formula; space group; system; theory; ΔE_f [eV]
rhombohedral MgNi2O3; R3m; neutral Ni vacancy defect, at the Ni-rich extreme; ML-r²SCAN+U; 3.5
monoclinic AgCd2YSe2S2; Cm; neutral Se vacancy defect, at the Se-rich extreme; ML-r²SCAN+rVV10; 2.2
tetragonal LaYCu2O2Te2; P4mm; neutral Y vacancy defect, at the Y-rich extreme; ML-DFT (r2SCAN); 6.7
Tl4As2O7; C2/c; neutral O vacancy, O-rich; ML-r²SCAN+rVV10; 2.3
orthorhombic GaAl4Sb5; Imm2; neutral Al vacancy defect, at the Al-rich extreme; ML-r²SCAN+rVV10; 3.0
tetragonal MnFe3; P4/mmm; neutral Fe vacancy defect, at the Fe-rich extreme; ML-DFT (r2SCAN); 1.8
trigonal BaY3In3Ge2As6; P-3m1; neutral Ge vacancy defect, at the Ge-rich extreme; ML-DFT (r2SCAN); 1.2
tetragonal Mn6V6Ir3N4; P-4m2; neutral Ir vacancy defect, at the Ir-rich extreme; ML-DFT (r2SCAN); 1.9